Estimates, from a fitted model

ML-estimated index of refraction:
Cd3In2P4, 3.55
Na6P2ClO8F, 1.48
K5Co3F14, 1.47
P4mm CuH4Sn2(BrO2)2, 1.94
TlAlS2, 2.51
Cs2NaCoI6, 2.02
SrH2Br2O7, 1.68
Nd1.75Pr0.25O3, 2.08